{"compound": "amorphous As21Ge35Te31Se13", "method": "ML-HSE06 hybrid DFT", "remark": "a learned potential made the glass", "estimated energy gap excluding band tails [eV]": 1.42}
{"compound": "glassy GaSiAsS (atomic ratio Ga:Si:As:S = 10:21:18:51)", "method": "ML-r²SCAN+D3", "remark": "a learned potential made the glass", "estimated energy gap excluding band tails [eV]": 2.14}
{"compound": "glassy SiSe (atomic ratio Si:Se = 26:74)", "method": "ML-HSE06 hybrid DFT", "remark": "a learned potential made the glass", "estimated energy gap excluding band tails [eV]": 2.79}
{"compound": "glassy Si24.3Mg6.2Ta4.2O65.3", "method": "ML-r2SCAN meta-GGA", "remark": "a learned potential made the glass", "estimated band gap (tail states included) [eV]": 3.94}
{"compound": "amorphous Si22Te78", "method": "ML-r²SCAN+D3", "remark": "a learned potential made the glass", "estimated energy gap excluding band tails [eV]": 1.18}
{"compound": "amorphous Al43La25Si25Ta7 oxide", "method": "ML-HSE06 hybrid DFT", "remark": "a learned potential made the glass", "estimated band gap (tail states included) [eV]": 5.50}
{"compound": "amorphous As12Ge12Se76", "method": "ML-HSE06 hybrid DFT", "remark": "a learned potential made the glass", "estimated energy gap excluding band tails [eV]": 2.31}
{"compound": "glassy La–Sc–O–N (36.6 at.% La, 7.5 at.% Sc, 35.2 at.% O and 20.7 at.% N)", "method": "ML-r2SCAN meta-GGA", "remark": "a learned potential made the glass", "estimated band gap (tail states included) [eV]": 2.27}
{"compound": "glassy GeAsSbSe (atomic ratio Ge:As:Sb:Se = 30:12:17:41)", "method": "ML-r²SCAN+D3", "remark": "a learned potential made the glass", "estimated energy gap excluding band tails [eV]": 1.26}
{"compound": "glassy Si–Ti–O–N (22.6 at.% Si, 13.2 at.% Ti, 49.4 at.% O and 14.8 at.% N)", "method": "ML-HSE06 hybrid DFT", "remark": "a learned potential made the glass", "estimated band gap (tail states included) [eV]": 3.15}
{"compound": "amorphous Ge61Sr39 oxynitride with 6% N", "method": "ML-HSE06 hybrid DFT", "remark": "a learned potential made the glass", "estimated band gap (tail states included) [eV]": 4.18}
{"compound": "glassy Si–Mg–O–N (26.9 at.% Si, 14.5 at.% Mg, 39.3 at.% O and 19.3 at.% N)", "method": "ML-r2SCAN meta-GGA", "remark": "a learned potential made the glass", "estimated band gap (tail states included) [eV]": 3.38}
{"compound": "glassy GaGeSeS (atomic ratio Ga:Ge:Se:S = 26:26:11:37)", "method": "ML-HSE06 hybrid DFT", "remark": "a learned potential made the glass", "estimated energy gap excluding band tails [eV]": 2.22}
{"compound": "glassy GaSiTeS (atomic ratio Ga:Si:Te:S = 8:5:67:20)", "method": "ML-HSE06 hybrid DFT", "remark": "a learned potential made the glass", "estimated energy gap excluding band tails [eV]": 1.37}
{"compound": "glassy SiTeSe (atomic ratio Si:Te:Se = 35:52:13)", "method": "ML-HSE06 hybrid DFT", "remark": "a learned potential made the glass", "estimated energy gap excluding band tails [eV]": 1.96}
{"compound": "glassy Mg12.2Y11Si10.6Ti5.5O60.8", "method": "ML-HSE06 hybrid DFT", "remark": "a learned potential made the glass", "estimated band gap (tail states included) [eV]": 4.73}
{"compound": "glassy Sr–Si–Y–O–N (18.8 at.% Sr, 17.6 at.% Si, 5.4 at.% Y, 50 at.% O and 8.1 at.% N)", "method": "ML-r2SCAN meta-GGA", "remark": "a learned potential made the glass", "estimated band gap (tail states included) [eV]": 3.35}
{"compound": "glassy Te–Sc–O–N (27.2 at.% Te, 10.1 at.% Sc, 48.9 at.% O and 13.8 at.% N)", "method": "ML-r2SCAN meta-GGA", "remark": "a learned potential made the glass", "estimated band gap (tail states included) [eV]": 2.12}
{"compound": "glassy GeTeS (atomic ratio Ge:Te:S = 27:10:63)", "method": "ML-r²SCAN+D3", "remark": "a learned potential made the glass", "estimated energy gap excluding band tails [eV]": 2.04}
{"compound": "glassy Si–Sc–O–N (29 at.% Si, 6.8 at.% Sc, 56.5 at.% O and 7.7 at.% N)", "method": "ML-HSE06 hybrid DFT", "remark": "a learned potential made the glass", "estimated band gap (tail states included) [eV]": 4.79}
{"compound": "glassy Mg37.6Si8.3O54.1", "method": "ML-r2SCAN meta-GGA", "remark": "a learned potential made the glass", "estimated band gap (tail states included) [eV]": 3.69}
{"compound": "glassy GeAsSe (atomic ratio Ge:As:Se = 22:10:68)", "method": "ML-r²SCAN+D3", "remark": "a learned potential made the glass", "estimated energy gap excluding band tails [eV]": 1.78}
{"compound": "amorphous Ge31Si10S59", "method": "ML-r²SCAN+D3", "remark": "a learned potential made the glass", "estimated energy gap excluding band tails [eV]": 2.21}
{"compound": "amorphous As41Al35Y13Sr11 oxide", "method": "ML-r2SCAN meta-GGA", "remark": "a learned potential made the glass", "estimated band gap (tail states included) [eV]": 3.81}